Approximate values: calculated results with some random noise added.

The energy of segregation from the germanium interior to the interface that approximate r2SCAN meta-GGA assigns to P in place of Ge or Si at the interface of Ge on Si(001) (0.84×10¹⁴ per cm²) is about -0.17 eV.
Within the approximate r2SCAN meta-GGA approximation, the segregation energy from bulk GaN for Sn in place of Al or Ga at the interface of AlN on GaN(0001) (0.71×10¹⁴ per cm²) takes the value about 0.3 eV.
The segregation energy from bulk In0.5Al0.5P for Mg replacing Al, Ga or In at the interface of In0.5Al0.5P grown on (001) In0.5Ga0.5P (0.78×10¹⁴ cm⁻²), according to approximate r2SCAN meta-GGA, is about -0.2 eV.
Within the approximate r2SCAN meta-GGA approximation, the segregation energy from bulk Al0.5Ga0.5As for Sc in place of Al or Ga at the interface of Al0.5Ga0.5As on GaAs(001) (1.56×10¹⁴ per cm²) takes the value 0.0 eV.
Next is the S-on-As substitutional defect at the interface of In0.5Al0.5As on (001)-oriented In0.5Ga0.5As (1.44×10¹⁴ cm⁻²), where approximate HSE06 hybrid DFT puts the segregation energy from bulk In0.5Al0.5As at -0.05 eV.
The approximate r2SCAN meta-GGA result for the segregation energy from bulk In0.5Al0.5As of B replacing Al, Ga or In at the interface of In0.5Al0.5As grown on (001) In0.5Ga0.5As (0.72×10¹⁴ cm⁻²) is about -0.12 eV.
This section concerns the Te-on-As substitutional defect at the interface of AlAs on (001)-oriented GaAs (0.78×10¹⁴ cm⁻²), whose segregation energy from bulk AlAs in approximate r2SCAN meta-GGA is about -0.07 eV.
